Surrogate-model predictions

Calculations on Mg on Hf's site next to Re on Hf's site in HfZrO4 (Pc) (an ordered alloy) with ML-hybrid DFT (HSE06) yield a complex binding energy (Mg_{Hf}′′ + Re_{Hf}••• -> (Mg_{Hf}–Re_{Hf})•, isolated defects minus complex) of 1.21 eV.
Calculations on a pair made of an Ag dopant on a Ga site and a Sc dopant on a Ga site in zincblende gallium antimonide with ML-predicted hybrid DFT (HSE06) (remark: shallow levels aren't counted) yield a (2−/1−) double acceptor level above the valence band of 0.32 eV.
With estimated DFT (r2SCAN), we obtain for I migration by the vacancy mechanism in GeO2 (P42/mnm) (rutile, on O's site, paired with a vacancy of O, charge +3) a migration barrier of 2.82 eV.
With ML-estimated hybrid DFT (HSE06), we obtain for B on In's site next to W on Zn's site in InGaZnO4 (P2/m) (an ordered alloy) (remark: shallow levels aren't counted) a (3+/4+) transition level above the valence band of 1.63 eV.